Surrogate-model predictions

Calculations on the K-O pair (K_{Zr}–O_{i}) in monoclinic O2Zr with ML-HSE yield a binding energy of the complex (> 0 is attractive) for neutral defects of 1.63 eV.
With surrogate HSE, we obtain for Cd on Ga's site next to interstitial Fe in zinc-blende GaAs in F-43m a binding energy of the complex (> 0 is attractive) for Cd_{Ga}^{-} + Fe_{i}^{+} + h⁺ → (Cd_{Ga}-Fe_{i})^{+} of 0.46 eV.
With ML-HSE, we obtain for the Si-Be pair (Si_{Hf}–Be_{i}) in ordered Hf0.5Zr0.5O2 in Pc, monoclinic (ordered alloy) a binding energy of the complex (> 0 is attractive) for Si_{Hf}^{0} + Be_{i}^{0} → (Si_{Hf}-Be_{i})^{0} of 1.66 eV.
Calculations on the Si-H pair (Si_{O}–H_{i}) in OZn with estimated HSE yield a binding energy of the complex (> 0 is attractive) for neutral defects of 0.43 eV.
With ML-predicted HSE, we obtain for the Ca-Mn pair (Ca_{Si}–Mn_{i}) in β-N4Si3 in P63/m, hexagonal a binding energy of the complex (> 0 is attractive) for EF at midgap of 2.01 eV.
Calculations on the Ni-W pair (Ni_{Hf}–W_{Si}) in zircon-type HfO4Si with ML-HSE yield a binding energy of the complex (> 0 is attractive) for Ni_{Hf}^{3-} + W_{Si}^{-} → (Ni_{Hf}-W_{Si})^{4-} of 0.23 eV.
With ML-predicted HSE, we obtain for interstitial Be next to interstitial Cl in C in Fd-3m a binding energy of the complex (> 0 is attractive) for Be_{i}^{0} + Cl_{i}^{0} → (Be_{i}-Cl_{i})^{0} of 2.15 eV.
Calculations on the Pd-F pair (Pd_{Ge}–F_{i}) in Ge with ML-predicted HSE yield a binding energy of the complex (> 0 is attractive) for EF at the CBM of 0.07 eV.